# Approximate values from a learned model (not calculations)

monoclinic Y2BP3O12 in C2, No. 5 / ML-r2SCAN with spin–orbit coupling / valence-band spin-splitting coefficient α 0.0633 eV Å